Output of a DFT surrogate for possibly hypothetical materials

With ML-r2SCAN + SOC, we obtain for Tl2Ni3SiS6 (space group P2/m) a r2SCAN gap with the coupling of 0.88 eV. With ML-r2SCAN, we obtain for La6AlGa6Fe2Pd (space group I4/mcm) a density of 6.64 g/cm³. With ML-r2SCAN, we obtain for La5GaSn4Se15 (space group Fmm2) an ionic permittivity of 11.2. With ML-r2SCAN+rVV10, we obtain for La4SnTe4 (space group C2/m) a volume of 37.7 Å³ per atom. Calculations on HfCo3Bi3P2 (space group Cmc21) with ML-r2SCAN yield an interband ε2 (1 eV) of 29.4. With ML-r2SCAN + SOC, we obtain for DyGaS3 (space group Cmc21) a valence spin splitting of 0.07 meV. Calculations on a substitutional F impurity at the S site in AgIn2AsS2 (space group I-4m2) with ML-r2SCAN+rVV10 with HSE06 band edges (remark: further charges may be stable) yield a transition level below conduction band (+1/0) of 0.00 eV. With ML-r2SCAN+rVV10 shifted to the HSE06 gap, we obtain for Ca3MgH8 (space group R-3m) a refractive index at 589 nm of 2.08.